Machine-learning estimates for real and hypothetical materials (not calculations).

Compound	Functional	Remark	Result
La solute in W at 900 K	ML-DFT-r2SCAN	-	free energy of segregation to grain boundaries -2.7 eV
amorphous B₀.₇₉H₀.₂₁ (1.839 g/cc)	ML-r2SCAN+rVV10	a learned potential made the glass	Young's modulus 182 GPa
interface of β-AlGaO₃ with β-(Al₀.₃₇₅Sc₀.₆₂₅)₂O₃, (001) orientation, at the in-plane lattice constant of β-Al₀.₇₅Ga₁.₂₅O₃	an ML model of a dielectric-dependent hybrid with spin–orbit coupling	this method failed a lab check	hole barrier from the first layer into the second 0.0 eV
monolayer α-In2Se3 (tetrahedral In down) on TiS2	ML-r2SCAN+rVV10	-	unrelaxed work of separation 0.2 J/m²